* NiAgAuCe (F-43m): ML-DFT-r2SCAN cohesion energy calculated with SO coupling 4.11 eV per atom